Rough figures, taken from calculations and perturbed at random

1. silicon, vacancy-mediated C diffusion on the Si sublattice, singly negative, unpaired electrons: 1: approximate DFT-HSE06 three-dimensional migration energy 3.14 eV